{"formula": "non-crystalline aluminum lanthanum strontium oxide (La/(Al+La+Sr) = 0.36, Sr/(Al+La+Sr) = 0.04)", "xc": "ML-r²SCAN+rVV10", "remark": "a learned potential made the glass", "ΔE_form [eV per atom]": -3.44}
{"formula": "AlFe4PdRhW3", "sg": "Amm2, orthorhombic", "xc": "ML-r2SCAN meta-GGA", "compression modulus [GPa]": 215}
{"formula": "amorphous W77Si23", "xc": "ML-r2SCAN meta-GGA", "remark": "a learned potential made the glass", "mass per unit volume [g/cm³]": 16.01}
{"formula": "stack with a mixed oxide of terbium (75%) and scandium (25%) between amorphous SiO2 and amorphous HfO2", "xc": "ML-r2SCAN meta-GGA", "remark": "a learned potential made the glass; this method failed a lab check; the HfO2 is largely crystalline", "ΔV_th [V]": -0.359}
{"formula": "Ca4NiO5", "sg": "C2/m", "xc": "ML-r2SCAN meta-GGA", "E_form [eV per atom]": -2.78}
{"formula": "non-crystalline silicon strontium oxide (Si0.8Sr0.2O1.8)", "xc": "ML-r2SCAN meta-GGA", "remark": "a learned potential made the glass", "energy of formation per atom [eV per atom]": -3.00}
{"formula": "LiMgBN2 (114)", "sg": "I-4m2, tetragonal", "case": "from the bulk band edges", "xc": "ML-HSE06 hybrid DFT", "E_vac − E_VBM [eV]": 5.07}
{"formula": "Ca2BC2H", "sg": "Pnma", "case": "(210) surface", "xc": "ML-r2SCAN meta-GGA", "E_vac − E_VBM [eV]": 3.48}
{"formula": "VRuRh5Ir (11-22)", "sg": "P-6m2, hexagonal", "xc": "ML-r2SCAN meta-GGA", "surface energy per unit area [J/m²]": 2.66}
{"formula": "NaCaCuCl4", "sg": "P4_122, tetragonal", "xc": "ML-r2SCAN meta-GGA", "predicted electronic band gap [eV]": 2.85}
{"formula": "amorphous As14Sb22Te62Se2", "xc": "an ML model of a learned potential", "density (d) [g/cm³]": 5.86}
{"formula": "ABW-type RbAlSiO4", "case": "Mg-on-Al substitution (MgAl)", "xc": "ML-r²SCAN with HSE06 band edges", "remark": "further charges may be stable", "(0/-) defect level above the top of the valence band [eV]": 2.19}
{"formula": "TmMn2Au2", "sg": "I4/mmm, tetragonal", "xc": "ML-r2SCAN meta-GGA", "remark": "4f levels left out", "predicted electronic band gap [eV]": 0.00}
{"formula": "Zr5Ti2Se4 in bilayer form", "xc": "ML-r²SCAN+rVV10", "remark": "this method failed a lab check", "separation energy per unit area [J/m²]": 0.464}
{"formula": "S solute in Ni at 500 K", "xc": "ML-r2SCAN meta-GGA", "Gibbs free energy of grain boundary segregation [eV]": -1.26}
{"formula": "β-Ga2O3/β-(Al0.625Ga0.375)2O3 (substrate: β-Al1.5Ga0.5O3(010))", "xc": "an ML model of a dielectric-dependent hybrid with spin–orbit coupling", "remark": "this method failed a lab check", "conduction-band offset (β-Al1.25Ga0.75O3 minus β-Ga2O3) [eV]": 1.41}
{"formula": "NdPtP", "sg": "I4_1md, tetragonal", "xc": "ML-r2SCAN meta-GGA", "plasma energy ħω_p [eV]": 3.16}
{"formula": "Pm-3m CsBr(110) on P63/mmc GaSe(0001)", "xc": "ML-r²SCAN+rVV10 with HSE06 band edges", "valence-band offset (CsBr minus GaSe) [eV]": -0.76}
{"formula": "Ca2Ag4SnGeTe8", "sg": "P2_1, monoclinic", "case": "neutral Te monovacancy (VTe), tellurium-rich environment", "xc": "ML-r²SCAN+rVV10", "formation enthalpy [eV]": 1.01}
{"formula": "Zr6Fe2Ga", "sg": "Immm, orthorhombic", "xc": "ML-r2SCAN meta-GGA", "plasma energy ħω_p [eV]": 1.82}
{"formula": "β-Ta2N (10-10) on top of hexagonal WSe2 (0001)", "xc": "ML-r²SCAN+rVV10", "remark": "this method failed a lab check", "work of separation per unit area [J/m²]": 1.17}
{"formula": "Fr2PdPt2S4", "sg": "Pc, monoclinic", "xc": "ML-r²SCAN+rVV10", "electron effective mass m* [m_0]": 1.59}
{"formula": "F-43m BAs(110) on Pm-3m KMgH3(100)", "xc": "ML-r²SCAN+rVV10 with HSE06 band edges", "valence-band offset (BAs minus KMgH3) [eV]": 0.96}
{"formula": "WS2", "sg": "R3m", "case": "P on S's site, in the growth that favours it most", "xc": "ML-r²SCAN+rVV10 with HSE06 band edges", "remark": "further charges may be stable", "formation energy with the Fermi level at midgap [eV]": 0.36}